Estimated by a model fitted to DFT

[ML-estimated r2SCAN+rVV10] orthorhombic Ag2GeO3(001)/monoclinic ZrSe3(001) interface: work of separation = 0.7 J/m²
[ML-estimated r2SCAN+rVV10] cubic V3Sn(100)/trigonal Co2AlSi2(11-20) interface: work of separation = 3.4 J/m²
[ML-estimated r2SCAN+rVV10] cubic PdSb2(111)/hexagonal Ti3AlC2(0001) interface: work of separation = 3.4 J/m²
[ML-estimated r2SCAN+rVV10] cubic CaS(100)/rhombohedral La4Ti3O12(10-14) interface: work of separation = 0.7 J/m²
[ML-estimated r2SCAN+rVV10] Pnma Ru2Si(100) on Fm-3m Rh2P(110): work of separation = 3.8 J/m²
[ML-estimated r2SCAN+rVV10] orthorhombic Cu3Ge(001)/cubic Na(100) interface: work of separation = 1.3 J/m²
[ML-estimated r2SCAN+rVV10] Fm-3m CoSi2(110) on Pm-3m TmTl(110): work of separation = 3 J/m²
[ML-estimated r2SCAN+rVV10] cubic Ni3Si(111)/trigonal AlAsO4(0001) interface (remark: this method failed a lab check: work of separation): work of separation = 1 J/m²